Rb3NbTe3Se (R3m) was studied in ML-r2SCAN+rVV10, where its Poisson ratio (ν) equals 0.316.
Hf2N2S (Immm) was studied in ML-r2SCAN meta-GGA, where its C66 equals 114.4 GPa.
tetragonal Cu14AlZn (P4/mmm, tetragonal) was studied in ML-r2SCAN meta-GGA, where its degree of spin polarisation at the Fermi energy equals -7 %.
orthorhombic Ta5Ge (Cmmm, orthorhombic) was studied in ML-r2SCAN meta-GGA, where its net spin moment equals 0.000 μB per atom.
Mg6In2Co51Cu17 (R-3m) was studied in ML-r2SCAN meta-GGA, where its ε″ (interband, 1.25 eV) equals 28.5.
tetragonal CuGaAl4S8 (P-42m, tetragonal) was studied in ML-HSE06 hybrid DFT, where its below-bandgap Fresnel reflectance equals 0.145.
Within ML-r2SCAN meta-GGA, monoclinic Fe2BiAmO6 (P2_1/c, monoclinic) is found to have a spacing of the two lowest conduction bands in the spin channel of the CBM of 0.00 eV.
Within ML-r2SCAN shifted to the HSE06 gap, rhombohedral SrPbIn2O6 (R3, rhombohedral) is found to have a direct-transition absorption coefficient α(589 nm) of 0.0 per μm.
Within ML-r2SCAN meta-GGA, tetragonal MgBe2Al12Ga6Sb3 (P4/mmm, tetragonal) is found to have a C66 of 23.6 GPa.
Within ML-r2SCAN meta-GGA, tetragonal KPtGa6 (P4/nmm, tetragonal) is found to have a root-mean-square Fermi velocity of 8.9 ×10⁵ m/s.
Ir on Ca's site in CaSO4 (Cmcm) was studied in ML-r2SCAN with HSE06 band edges (remark: further charges may be stable), where its (0/-) charge transition level below the CBM equals 3.12 eV.
Within ML-r2SCAN with HSE06 band edges, In on Ga's site in GaAlP2 (P-4m2) (in the growth that favours it most) (remark: further charges may be stable) is found to have a defect formation energy at the valence band maximum (q = +1) of 0.66 eV.